Approximate values: calculated results with some random noise added.

For Sn incorporated on Al or Ga sites at the Al0.25Ga0.75N/GaN(0001) heterojunction interface (2.85×10¹⁴ per cm²), we find the approximate DFT (r2SCAN) dopant energy at the interface relative to that in bulk GaN to be about 0.0 eV.
The short answer is that the approximate DFT (r2SCAN) ε(+3/+2) − Ev for nitrogen at the oxygen position complexed with nitrogen at the oxygen position in MgO is 0.66 eV.
As for the aluminum antimonide–Ga0.4375In0.5625Sb heterointerface on In0.0625Al0.9375Sb(001), the valence band offset ΔEv (positive if lower in In0.5625Ga0.4375Sb) with approximate HSE06+SOC comes out at about -0.52 eV.
The metastable ε(+4/+3) − Ev for nitrogen at the oxygen position complexed with aluminum at the zinc position in GaInO4Zn (P2/m, an ordered alloy), according to approximate hybrid DFT (HSE06), is 0.52 eV.
For the maximum saddle-point energy of jumps in which the solute moves of Ti migration by the vacancy mechanism in Mo (Im-3m, bcc, on Mo's site, paired with a vacancy of Mo), approximate DFT (r2SCAN) yields 1.26 eV.
In approximate hybrid DFT (HSE06), the pairing energy (isolated defects minus complex) for Fermi level at the valence band maximum associated with N on O's site next to N on O's site in alpha-Al2O3 (R-3c) (remark: N_O–N_O(+4) may not be converged; the host may rearrange around N_O–N_O(+4); N_O(+4) may not be converged) is 0.11 eV.
The value we adopt for the approximate DFT (r2SCAN) dopant energy at the interface relative to that in bulk GaN of Sc incorporated on Al or Ga sites at the AlN/GaN(0001) heterojunction interface (2.85×10¹⁴ per cm²) is about -0.09 eV.
With the approximate DFT (r2SCAN) functional, the lowest energy found relative to the nearest-neighbour configuration for defects 3.85 Å apart in charge state 0 for a substitutional nitrogen atom complexed with a substitutional aluminum atom in Si works out to about 1.19 eV.
Within approximate hybrid DFT (HSE06), the ε(+1/0) − Ev for titanium at the silicon position complexed with nitrogen at the carbon position in 4H-CSi comes to about 2.5 eV.
For a system consisting of Ga replacing Ge or Si at the interface between Si0.75Ge0.25 and the Si(001) substrate (0.84×10¹⁴ per cm²) (remark: the alloy is an ordered stand-in), the approximate DFT (r2SCAN) dopant energy at the interface relative to that in bulk Si0.75Ge0.25 is 0.0 eV.
Method: approximate DFT (r2SCAN); property: lowest energy found relative to the nearest-neighbour configuration for defects 4.41 Å apart in charge state +2; structure: As on Ge's site next to Sb on Ge's site in rutile GeO2 (P42/mnm); value: -0.13 eV.
The approximate DFT (r2SCAN) functional places the solute segregation energy ΔE_seg referenced to a bulk-like site in Ge for Ga substituting for Ge or Si at the Ge/Si(111) heterointerface (1.95×10¹⁴ per cm²) at 0.09 eV.
The unrelaxed work of separation for a-HfO2 covered by crystalline Zr3WN4, interfacial oxygen 7 nm⁻² (remark: a learned potential made the glass), according to approximate DFT (r2SCAN), is about 4.30 J/m².
